Estimated by a model fitted to DFT

| Compound | Theory | Remark | Result |
|---|---|---|---|
| Na(110) on ThRh3(111) | estimated r²SCAN+rVV10 | - | work of separation per unit area 1.4 J/m² |
| NdPt2(110) on Sb2S3(100) | estimated r²SCAN+rVV10 | this method failed a lab check: work of separation | work of separation per unit area 1.7 J/m² |
| Tl(0001) on LaScO3(001) (orthorhombic perovskite structure) | estimated r²SCAN+rVV10 | this method failed a lab check: a work of adhesion's change between two substrates | interface separation energy 0.6 J/m² |
| NbRh3(100) on Zr2Ni(211) | estimated r²SCAN+rVV10 | - | work of separation per unit area 5 J/m² |
| NdRhO3(100) on Cu3VS4(110) | estimated r²SCAN+rVV10 | - | work of separation per unit area 1.4 J/m² |
| P4/mmm Ca3BN3(110) on P-1 HfZrO4(001) [baddeleyite (001)] | estimated r²SCAN+rVV10 | - | work of separation per unit area 1.4 J/m² |
| K(110)/B-ended VB2(0001) (aluminium diboride structure) interface | estimated r²SCAN+rVV10 | this method has passed no lab check, and failed one on pairs that react | interface separation energy 1.6 J/m² |
| Pm-3m Ti3InN(110) on P63/mmc MoSe2(0001) | estimated r²SCAN+rVV10 | this method failed a lab check: work of separation | work of separation per unit area 1.8 J/m² |